Within ML-r2SCAN with HSE06 band edges, AuPb2 on H-terminated diamond(110) (remark: this method failed a lab check) is found to have a barrier height ΦBn of 4.91 eV.
Within ML-HSE06 with spin–orbit coupling, the InP/In0.9375Ga0.0625P interface grown on AlAs0.25Sb0.75(001) (remark: this method failed a lab check) is found to have a band offset CBM(In0.9375Ga0.0625P) − CBM(InP) of 0.00 eV.
Cu(001) on a MgAl2O4(001) substrate was studied in ML-r2SCAN+rVV10 (remark: this method failed a lab check), where its work of interfacial separation per unit area equals 0.80 J/m².
Within ML-DFT (r2SCAN), the Vac_Sb^{0} defect in BePtSb (F-43m) (Sb-rich) is found to have a formation energy E_f of 2.57 eV.
Sr2In2S3 (111) (I2_13) was studied in ML-r2SCAN+rVV10, where its surface formation energy equals 0.55 J/m².
Se3PbBi2 (Ibam) was studied in ML-hybrid DFT (HSE06), where its predicted energy gap equals 0.08 eV.
Within ML-DFT (r2SCAN), Ba dissolved in Ta at 750 K is found to have a grain-boundary segregation free energy ΔG_seg of -1.67 eV.
Within ML-r2SCAN+rVV10, Ni(001) on an Al-terminated Ti2AlC(0001) substrate (remark: this method failed a lab check) is found to have a work of interfacial separation per unit area of 4.58 J/m².
NiTi2O2(PO4)2 (C2) was studied in ML-DFT (r2SCAN), where its ΔEf equals -2.64 eV/atom.
the diamond(110)–Sc2Pt interface was studied in ML-r2SCAN with HSE06 band edges (remark: this method failed a lab check), where its barrier height ΦBn equals 4.33 eV.
Within ML-r2SCAN+rVV10, Ba7Te3P7Ir7Pd5 (P2_13) is found to have a predicted energy gap of 0.00 eV.
Within ML-DFT (r2SCAN), LaLuTeO6 (P2_12_12_1) is found to have a predicted energy gap of 3.90 eV.
The Mo_Ta defect in Ta2Pd3Se8 (Pbam) was studied in ML-hybrid DFT (HSE06) (remark: further charges may be stable), where its E(+1/0) - E_VBM equals 0.73 eV.
PbHf0.25Ti0.75O3/YLuO3 on SrZr0.25Sn0.75O3(001) was studied in an ML model of a dielectric-dependent hybrid with spin–orbit coupling (remark: this method failed a lab check), where its band offset VBM(PbHf0.25Ti0.75O3) − VBM(YLuO3) equals 0.48 eV.
Within ML-RPBE, TiNb12Sn3 (111) (Pmmm) is found to have an energy of hydrogen adsorption with the revised Perdew–Burke–Ernzerhof (RPBE) functional of -0.94 eV.
The Ge_B defect in B2N2Se (P1) was studied in ML-hybrid DFT (HSE06) (remark: further charges may be stable), where its E(0/-1) - E_VBM equals 1.43 eV.
Within ML-r2SCAN+rVV10, Fm-3m MgSe(100) with a Pm-3m FeCo(110) overlayer, lattice match 2 (remark: this method failed a lab check) is found to have an interface separation energy of 1.21 J/m².
Within ML-r2SCAN+rVV10, Pm-3m TbMg(100) with a Pnma YAlO3(001) overlayer (remark: this method failed a lab check) is found to have an interface separation energy of 2.21 J/m².
Within an ML model of a dielectric-dependent hybrid with spin–orbit coupling, the La0.5Bi0.5ScO3/PbTiO3 interface grown on LaScO3(001) (remark: this method failed a lab check) is found to have a band offset VBM(La0.5Bi0.5ScO3) − VBM(PbTiO3) of -0.34 eV.
amorphous Si19Sb7Te74 was studied in ML-r2SCAN+rVV10 (remark: a learned potential made the glass), where its ΔEf equals 0.05 eV/atom.
Within ML-DFT (r2SCAN), amorphous Al53B25Ga22 (remark: a learned potential made the glass) is found to have a ΔEf of 0.08 eV/atom.
Within ML-DFT (r2SCAN), MoB on InGaP2(001) is found to have a specific interface energy γi of 1.54 J/m².
Within ML-DFT (r2SCAN), the Si(001)–VNi2Ga interface, with interfacial Ga is found to have a specific interface energy γi of 0.26 J/m².
The Pm_Zn defect in ZnSnP2 (I-42d) was studied in ML-hybrid DFT (HSE06) (remark: further charges may be stable; 4f levels left out), where its E(+1/0) - E_VBM equals 1.58 eV.
Within an ML model of a learned potential, a-Ga0.15Ge0.2Te0.65 is found to have a specific mass of 5.27 g cm⁻³.
Within ML-r2SCAN with HSE06's shift, a-Ni0.39Te0.12Se0.49 (remark: a learned potential made the glass; this method failed a lab check) is found to have a predicted band gap energy by the Tauc method of 1.53 eV.
the In0.5625Al0.4375As/In0.0625Al0.9375As interface grown on GaAs(001) was studied in ML-HSE06 with spin–orbit coupling (remark: this method failed a lab check), where its band offset VBM(In0.5625Al0.4375As) − VBM(In0.0625Al0.9375As) equals 0.44 eV.
amorphous Y35Si31Mg28Ti6 oxynitride with 31% N was studied in ML-DFT (r2SCAN) (remark: a learned potential made the glass), where its predicted electronic gap counting tail states equals 2.80 eV.
a-Si0.71Sr0.21Al0.08O1.75 was studied in ML-r2SCAN with HSE06's shift (remark: a learned potential made the glass; this method failed a lab check), where its predicted band gap energy by the Tauc method equals 6.56 eV.
TiN(001) on Li2O(110) (antifluorite structure) was studied in ML-r2SCAN+rVV10 with HSE06 band edges, where its barrier height ΦBn equals 2.65 eV.
Within ML-r2SCAN+rVV10, the La–O antisite pair in LaNb3O9 (P6_3/m) (charge: 0) is found to have a formation energy of a close antisite pair of 7.17 eV.
Mg(0001) on KCl(001) (rock salt structure) was studied in ML-r2SCAN+rVV10 with HSE06 band edges, where its barrier height ΦBn equals 2.51 eV.